Estimates from a network trained on simulations for materials that may not exist:

## monolayer antimonene on Pt(110)
ML-r2SCAN+rVV10 with HSE06 band edges results
remark: this method failed a lab check
electron barrier height: 0.96 eV

## Cu₃Au(111)/single-layer MoS₂ contact
ML-r2SCAN+rVV10 with HSE06 band edges results
remark: this method failed a lab check
electron barrier height: 0.50 eV

## monolayer SnSe2 on Al(111)
ML-r2SCAN+rVV10 with HSE06 band edges results
remark: this method failed a lab check
electron barrier height: 0.43 eV

## Cr(110)/single-layer SnSe contact
ML-r2SCAN+rVV10 with HSE06 band edges results
remark: this method failed a lab check
electron barrier height: 0.78 eV

## IrTe₂/single-layer InSe contact
ML-r2SCAN+rVV10 with HSE06 band edges results
remark: this method failed a lab check
electron barrier height: 0.84 eV

## VTe₂/single-layer PtTe₂ contact
ML-r2SCAN+rVV10 with HSE06 band edges results
remark: this method failed a lab check
electron barrier height: 0.75 eV

## Ir(100)/single-layer SnS contact
ML-r2SCAN+rVV10 with HSE06 band edges results
remark: this method failed a lab check
electron barrier height: 0.80 eV

## monolayer WS2 on graphite
ML-r2SCAN+rVV10 with HSE06 band edges results
remark: this method failed a lab check
electron barrier height: 0.71 eV

## Tl(0001)/single-layer WSSe (S side down) contact
ML-r2SCAN+rVV10 with HSE06 band edges results
remark: this method failed a lab check
electron barrier height: 0.21 eV

## Ag(111)/single-layer WSSe (S side down) contact
ML-r2SCAN+rVV10 with HSE06 band edges results
remark: this method failed a lab check
electron barrier height: 0.33 eV

## Pd(111)/single-layer MoSi₂N₄ contact
ML-r2SCAN+rVV10 with HSE06 band edges results
remark: this method failed a lab check
electron barrier height: 0.70 eV

## monolayer PtSe2 on Au(111)
ML-r2SCAN+rVV10 with HSE06 band edges results
remark: this method failed a lab check
electron barrier height: 0.80 eV

## NbS₂/single-layer HfSe₂ contact
ML-r2SCAN+rVV10 with HSE06 band edges results
remark: this method failed a lab check
electron barrier height: 1.19 eV

## monolayer BiOCl on graphite
ML-r2SCAN+rVV10 with HSE06 band edges results
remark: this method failed a lab check
electron barrier height: -0.01 eV

## In(101)/single-layer BiOBr contact
ML-r2SCAN+rVV10 with HSE06 band edges results
remark: this method failed a lab check
electron barrier height: -0.40 eV

## monolayer α-In2Se3 (octahedral In down) on W(100)
ML-r2SCAN+rVV10 with HSE06 band edges results
remark: this method failed a lab check
electron barrier height: 0.07 eV